Surrogate-model predictions

O on C's site next to interstitial Li in 4H-SiC [P63mc] was studied in ML-predicted HSE06, where its binding energy (positive if they attract) (O_C(0) + Li_i(+1) + e⁻ → O_C–Li_i(0)) equals 1.43 eV. Within ML-HSE06, the (Mg_Hf + Mnᵢ) complex in baddeleyite-type HfO₂ is found to have a binding energy (positive if they attract) (Mg_Hf(-2) + Mn_i(0) → Mg_Hf–Mn_i(-2)) of 0.63 eV. The (Fᵢ + Nᵢ) complex in wurtzite GaN was studied in ML-predicted HSE06, where its binding energy (positive if they attract) (between neutral defects) equals 2.4 eV.